| crystal | symmetry | functional | result |
|---|---|---|---|
| La12Ga11Co8SiRu3 | C2/m | ML-r²SCAN | density of states at the Fermi energy 0.6 per eV per atom |
| Rh4Pd3Cu | No. 123 | ML-r²SCAN | imaginary part of the interband dielectric function at 0.75 eV 107 |
| P-3m1 MgBr2(0001) on R-3 CaSnO3(0001) | - | ML-r2SCAN+rVV10 | minimum interfacial distance 3.2 Å |
| CsRbHf6V10O38 | No. 9 | ML-r²SCAN | band strength A of the most intense IR absorption 8610 km/mol |
| BaTi3Co8Ge3As2 | P4/mmm | ML-r²SCAN | magnitude of the spin polarisation of the Fermi-level density of states 4 % |
| NbVO4 | P-421m | ML-r2SCAN+rVV10 | Young's modulus E 251 GPa |
| MgInGaS4 | No. 1 | ML-r2SCAN+rVV10 shifted to the HSE06 gap | E_onset (direct absorption, α = 10/μm) 4.1 eV |
| BaSrLa4O8 | No. 43 | ML-r²SCAN | E_coh 6.5 eV/atom |